| Crystal | Space group | Case | Method | Remark | Result |
|---|---|---|---|---|---|
| β-AlGaO3/β-Al0.75In0.5Ga0.75O3 interface, coherently strained to (−201)-oriented β-Ga2O3 | - | - | an ML model of a dielectric-dependent hybrid + SOC | this method failed a lab check | CBO (β-Al0.75In0.5Ga0.75O3 relative to β-AlGaO3) -0.64 eV |
| HfN(100)/ML MoTe2 contact | - | - | ML-r²SCAN+rVV10 with HSE06 band edges | this method failed a lab check | electron Schottky barrier 0.50 eV |
| crystalline Ti3AlC4 on amorphous HfO2 with 2 O/nm² between them | - | - | ML-DFT-r2SCAN | a learned potential made the glass; this method failed a lab check | EWF 3.49 eV |
| monoclinic NaAgXeO2 | #14 | temperature: 300 | ML-DFT-r2SCAN | - | Tr(κL)/3 of the isotopically pure material at 300 K (BTE, r2SCAN functional) 1.60 W m⁻¹ K⁻¹ |
| trigonal ZnAl4P4S | #150 | - | ML-DFT-r2SCAN | - | estimated band-gap energy 1.95 eV |
| Pt(111) on Mo2N(100) | - | - | ML-r²SCAN+rVV10 | this method failed a lab check | interface separation energy 4.07 J m-2 |
| trigonal BaMg2Bi2 intermetallic | #164 | selenium on the bismuth site (SeBi) | ML-DFT-HSE06 | further charges may be stable | (0/+1) donor level above the valence band 1.10 eV |
| amorphous Fe85Si9W6 | - | - | ML-DFT-r2SCAN | a learned potential made the glass | density ρ 8.32 g cm⁻³ |
| C2H8N4O4S2 | P-1 | (001) surface, from the bulk band edges | ML-DFT-r2SCAN | - | valence band maximum below the vacuum level 6.14 eV |
| Na3ZnPd2 | Pmm2 | - | ML-r²SCAN+rVV10 | - | elastic shear modulus 17.2 GPa |
| orthorhombic CaMgOS | #29 | at T = 300 K | ML-DFT-r2SCAN | - | lattice contribution to thermal conductivity in the isotopically pure limit 6.2 W m⁻¹ K⁻¹ |
| amorphous Si55H21N16W8 at 2.322 g/cm³ | - | - | ML-r²SCAN+rVV10 | a learned potential made the glass | formation energy -0.15 eV/atom |
| cubic H3B3Te2O12 | #230 | - | ML-DFT-r2SCAN | - | estimated band-gap energy 3.51 eV |
| cubic calcium gallate | #227 | migration of the calcium vacancy, ion charge: 2, path: the easiest | ML-r²SCAN on a learned potential's paths | - | migration energy ΔEm 0.63 eV |
| trigonal molybdenum sulfide selenide | #164 | sulfur vacancy (VS) | ML-DD-RSH-CAM | further charges may be stable | (−1/0) acceptor level above the valence band 0.83 eV |
| triclinic C6H10INO2 | #2 | - | ML-DFT-r2SCAN | - | Tr(κL)/3 of the isotopically pure material at 300 K (BTE, r2SCAN functional) 1.11 W m⁻¹ K⁻¹ |